Estimated by a model fitted to DFT

At the ML-estimated r2SCAN+rVV10 level, Pd2Si(10-10) on top of Ni5Ge3(100) shows an interfacial work of separation of 3.45 J m⁻². At the ML-estimated r2SCAN+rVV10 level, MnBi(10-10) on top of Ba2SnO4(001) (remark: this method failed a lab check: work of separation) shows an interfacial work of separation of 0.44 J m⁻². According to ML-estimated r2SCAN+rVV10, cubic ZnS(110) on top of RbNdO2(10-14) has an interfacial work of separation of 0.61 J m⁻². At the ML-estimated r2SCAN+rVV10 level, I41md NbP(001) on P4/mmm NbRu(110) shows an interfacial work of separation of 5.02 J m⁻². According to ML-estimated r2SCAN+rVV10, I41/amd ZrSiO4(110) on P-4m2 CdZnTe2(112) [zincblende (110)] has an interfacial work of separation of 0.53 J m⁻². According to ML-estimated r2SCAN+rVV10, ZrRu(110) on top of Pd2Si(10-10) has an interfacial work of separation of 3.88 J m⁻². According to ML-estimated r2SCAN+rVV10, Pnma ZrGe(110) on Fd-3m HfW2(100) has an interfacial work of separation of 4.07 J m⁻². At the ML-estimated r2SCAN+rVV10 level, Co2MnSi(110) on top of AuSn(0001) shows an interfacial work of separation of 2.43 J m⁻². According to ML-estimated r2SCAN+rVV10, Fd-3m ScNi2(100) on I-4 BAsO4(100) (remark: this method failed a lab check: work of separation) has an interfacial work of separation of 2.49 J m⁻². According to ML-estimated r2SCAN+rVV10, VN(100) on top of ScPd3(100) has an interfacial work of separation of 2.65 J m⁻². At the ML-estimated r2SCAN+rVV10 level, Pm-3m YAg(111) on Pm-3m CuAu3(111) shows an interfacial work of separation of 3.25 J m⁻². At the ML-estimated r2SCAN+rVV10 level, TaB(010) on top of ScPtSb(110) (remark: this method failed a lab check: work of separation) shows an interfacial work of separation of 3.22 J m⁻².